# A fitted model's guesses for materials that may not exist (not calculations)

We ran ML-r2SCAN+rVV10 on the tetragonal CuMnAs (001)/hexagonal CaP (10$\bar{1}$0) interface (remark: this method failed a lab check) and found that its work of separation per unit area is 2.16 J/m².